Machine-learning estimates, not calculations

Crystal  Symmetry  Case  Theory  Remark  Result
monoclinic ZrO2  P21/c  nearest-neighbor pair of a N interstitial and a C atom occupying an O site  surrogate HSE06  -  binding energy (positive if they attract) (C_O(-2) + N_i(-1) → C_O–N_i(-3)) 0.02 eV
α-quartz SiO2  -  Ag_Si-Cu_i pair  surrogate HSE06  -  energy lowering upon pairing, Ag_Si(0) + Cu_i(+1) → Ag_Si–Cu_i(+1) 3.1 eV
monoclinic HfO2  -  La substituting for Hf next to a F_i interstitial  surrogate HSE06  shallow levels aren't counted  ε(0/-2) above the valence band maximum 1.69 eV
4H-SiC  -  S_Si-Sr_C pair  estimated HSE06  -  binding energy (positive if they attract) (S_Si(+2) + Sr_C(+2) → S_Si–Sr_C(+4)) 0.02 eV
hafnon, HfSiO4  -  complex of substitutional Na on the Hf site and substitutional Ge on the Si site at nearest-neighbour separation  surrogate HSE06  -  binding energy (positive if they attract) (Ge_Si(0) + Na_Hf(0) → Ge_Si–Na_Hf(0)) 0.25 eV
zinc-blende GaP  -  Fe_Ga-V_P pair  ML-estimated HSE06  -  binding energy of the complex formed via Fe_Ga(-1) + v_P(0) → Fe_Ga–v_P(-1) 1.05 eV
C  Fd-3m  complex of one Al atom in place of a host C atom and a single Cu interstitial at nearest-neighbour separation  estimated HSE06  -  charge-conserving binding energy for Al_C(-1) + Cu_i(-1) → Al_C–Cu_i(-2) -0.1 eV
bixbyite In2O3  -  complex of zirconium replacing an indium atom and interstitial manganese  ML-estimated HSE06  shallow levels aren't counted  (+4/+3) level measured from the valence band maximum 0.92 eV
α-Al2O3  R-3c  Li interstitial and N at a site normally held by O side by side  estimated HSE06  shallow levels aren't counted  +2/+1 level, VBM-referenced 0.95 eV
diamond cubic Si  Fd-3m  interstitial Ni next to interstitial vanadium (V, which isn't a vacancy)  surrogate HSE06  shallow levels aren't counted  ε(+2/+1) − E_v 0.29 eV
anatase TiO2  -  one Ti atom in an interstitial position immediately neighbouring a single Si atom replacing O  ML-HSE06  -  binding energy associated with Si_O(-1) + Ti_i(+3) → Si_O–Ti_i(+2) 1.28 eV
HfZrO4  Pc  missing Hf atom beside As at an O site, an ordered alloy  ML-HSE06  shallow levels aren't counted  energy of the -3/-5 transition above the valence band top 3.72 eV